According to ML-DFT-r2SCAN, apatite-type barium bromophosphate has an estimated E_gap of 5.7 eV.

According to ML-r2SCAN+rVV10, Zn₃O₂(CO₃) (P1, No. 1) has an estimated E_gap of 2.4 eV.

According to ML-DFT-r2SCAN, YCo₃P₂ (Pmmn, No. 59) has an estimated E_gap of 0.0 eV.

According to ML-DFT-r2SCAN, PbAl₂N₂ (P3m1, No. 156) has an estimated E_gap of 0.0 eV.

According to ML-DFT-r2SCAN, RaSrScHO₃ (P3c1, No. 158) has an estimated E_gap of 3.9 eV.

At the ML-DFT-PBEsol level, Th₅SbS₄ (Immm, No. 71) shows an estimated E_gap of 0.0 eV.

According to ML-DFT-r2SCAN, K₆Mo₂O₉ (P-3m1, No. 164) has an estimated E_gap of 3.2 eV.

At the ML-DFT-r2SCAN level, Y₄Pd₁₂In (Im-3m, No. 229) shows an estimated E_gap of 0.0 eV.

At the ML-DFT-r2SCAN level, La₂Sc₈Mg₃Ir₅ (I4/mmm, No. 139) shows an estimated E_gap of 0.0 eV.

At the ML-r2SCAN+rVV10 level, ZrSn3O8 (Amm2) shows an estimated E_gap of 2.3 eV.

According to ML-TASK, CuBePdO₄ (Pnma, No. 62) has an estimated E_gap of 0.5 eV.

At the ML-r2SCAN+U level, Co₃GaF₁₂ (P-1, No. 2) shows an estimated E_gap of 2.2 eV.